Estimates from a network trained on simulations

ML-r²SCAN gives intermetallic YZn5 (space group Cmmm, No. 65) a reflectance at 650 nm of 67.9 %. ML-r²SCAN gives ScBiO2S (space group P3m1) an elastic constant C33 of 189 GPa. ML-r²SCAN gives MgSc2Ti6Zn15Ag12 (space group R3m, No. 160) a reflectance R(λ_dip) of 46.2 %. ML-r²SCAN predicts that MoMn4Al (space group F-43m) has a θ_Debye of 476 K. ML-r²SCAN gives intermetallic Zr2ZnGa (space group P21/m, No. 11) a reflectance at 650 nm of 45.0 %. ML-r²SCAN predicts that Ca3Gd4O9 (calcium gadolinium oxide) (space group R3, No. 146) has a maximum ωLO(Γ) of 630 1/cm. ML-r²SCAN+rVV10 with HSE06 band edges predicts that interstitial Sb in AlSb (space group P63mc) (in the growth that favours it most) (remark: further charges may be stable) has a defect formation energy of the +1 charge state for EF at the valence band edge of 2.61 eV. ML-r²SCAN gives DyTm3O6 (dysprosium thulium oxide) (space group R3, No. 146) a lattice vibrational free energy at 200 K of 44.0 meV atom⁻¹.